MgCdSb2O7 in P-1 was studied in ML-r2SCAN meta-GGA, where its hole mass equals 5.4 m_e.